In place of calculations or measurements, all entries below give a machine-learned model's estimate of what the named method would yield. Some random noise has been added.

In the ML-estimated HSE06 description of a pair of adjacent defects in SiGe, ordered as zinc blende (the real alloy is random) comprising Al occupying one Ge site and the B-on-Ge substitution (remark: all defects neutral), the binding energy is 0.63 eV.
Turning to S occupying one Si site adjacent to the Co_i defect in SiGe, ordered as zinc blende (the real alloy is random), the ML-estimated HSE06 pair stabilization energy (energy saved by combining two neutral defects into a neutral complex) amounts to about 0.86 eV.
Question: For the first-neighbour pair formed by a single C interstitial and an interstitial Zr atom in SiGe (F-43m), what is the defect-pair binding energy (all species neutral, positive for attraction) in ML-estimated HSE06? Answer: 1.7 eV.
Result for germanium containing substitutional Ti and interstitial Ti as nearest neighbours, ML-estimated HSE06 level, pair binding energy (energy of the isolated neutral defects minus that of the neutral pair): 1.5 eV.
The ML-estimated HSE06 functional places the trap binding energy (last interstitial only, all species neutral, positive if trapped) for interstitial H bound to a dopant-vacancy complex of composition Al4V in Ge at 2.0 eV.
Property: pair binding energy (neutral charge states, negative if unbound); system: Hf at a site normally held by Ge next to interstitial Na in SiGe; ML-estimated HSE06 value: 0.8 eV.
For the cumulative binding energy for a vacant site bordered by two Te and two Al in substitutional positions in Si (Fd-3m) (remark: all defects neutral), the ML-estimated HSE06 value is about 7.3 eV.
In the ML-estimated HSE06 description of the first-neighbour pair formed by Pd occupying one Ge site and Be occupying one Si site in SiGe, ordered as zinc blende (the real alloy is random), the pair dissociation energy (energy needed to split the neutral pair into isolated neutral defects) is 0.5 eV.
Our ML-estimated HSE06 estimate of the attachment energy (one extra neutral interstitial joining a neutral cluster, positive if bound) for the Cu interstitial added to a vacancy whose nearest neighbours include four Se in Ge (Fd-3m) is 1.4 eV.
In this work, the binding energy (energy released when two neutral defects form a neutral pair) for a defect pair in germanium with an interstitial H atom next to the Bi_Ge substitutional defect at the ML-estimated HSE06 level is 0.21 eV.
Based on ML-estimated HSE06, the neutral-state binding energy for germanium containing interstitial O and Zn substituting for Ge as nearest neighbours is estimated at 0.3 eV.
ML-estimated HSE06 predicts the total vacancy-dopant binding energy for the vacancy-centred TeMgV cluster in Ge (Fd-3m) (remark: all defects neutral) to be 4.61 eV.
ML-estimated HSE06 binding energy (cost of moving the two defects far apart, all species neutral) for substitutional W on the Ge site adjacent to Sr occupying one Si site in SiGe, ordered as zinc blende (the real alloy is random): 2.2 eV.
The ML-estimated HSE06 value of the pair dissociation energy (energy needed to split the neutral pair into isolated neutral defects) for a complex of an interstitial Mn atom and Bi at a site normally held by Si at nearest-neighbour separation in Si is 0.11 eV.
If you need the pair stabilization energy (energy saved by combining two neutral defects into a neutral complex) for a pair of adjacent defects in Ge comprising interstitial Mn and Ni on a host lattice site, ML-estimated HSE06 gives 1.9 eV.
What does ML-estimated HSE06 give for the pair binding energy of a pair of adjacent defects in SiGe, ordered as zinc blende (the real alloy is random) comprising Sb on the Ge sublattice and an extra vanadium atom between lattice sites (remark: all defects neutral)? 0.31 eV.
The ML-estimated HSE06 data give the neutral-pair binding energy (positive when the pair is more stable than its separate neutral parts) for the S_i defect and a single Li interstitial on neighbouring sites in silicon as about 1.04 eV.
